# Predictions of a model fitted to DFT for materials that may not exist (not simulated directly)

Q: What does ML-HSE06 hybrid DFT give for ordered Mo$_{0.5}$W$_{0.5}$S$_{3}$ (space group P3$_{1}$21)?
A: The optical index n is 2.8.

Q: What does ML-HSE06 hybrid DFT give for NbO(VO$_{4}$) (space group C2/c)?
A: The optical index n is 2.2.

Q: What does ML-r2SCAN+U and HSE06 give for MgNi3Cr8O16 (space group P-4m2)?
A: The optical index n is 2.1.

Q: What does ML-r2SCAN meta-GGA give for RaTeO$_{4}$ (space group P2$_{1}$/c)?
A: The optical index n is 1.8.

Q: What does ML-HSE06 hybrid DFT give for Ra$_{9}$Hg$_{2}$Se$_{9}$ (space group I4/mmm)?
A: The optical index n is 2.3.

Task: estimate the ML-HSE06 hybrid DFT result for Ag2SbPSe4 (space group P1).
Answer: optical index n 3.1

Q: What does ML-HSE06, on the structure from r2SCAN+U, of the electrons alone, at long wavelengths give for ZnBi6Mo4O22 (space group Cm)?
A: The optical index n is 2.2.

Task: estimate the ML-HSE06 hybrid DFT result for monoclinic Ca4ErO(BO3)3 (space group No. 8).
Answer: optical index n 1.7

Task: estimate the ML-r2SCAN meta-GGA result for K$_{2}$PtH$_{4}$ (space group P4$_{2}$/mnm).
Answer: optical index n 1.7

Task: estimate the ML-HSE06 hybrid DFT result for yttrium oxytungstate (space group I4$_{1}$/acd).
Answer: optical index n 2.0

Task: estimate the ML-HSE06 hybrid DFT result for KAs3O5 (space group C2/m).
Answer: optical index n 1.8

Task: estimate the ML-r2SCAN, of the electrons alone, at long wavelengths result for Rb$_{2}$Be$_{2}$CdSiB$_{4}$O$_{12}$ (space group P1).
Answer: optical index n 1.59